# Approximate values from a learned model for known or invented materials (not first-principles results)

When F$_{6}$LiPbRu in P-31c is calculated with ML-HSE, the predicted minimum direct band gap with spin-orbit coupling is 2.63 eV.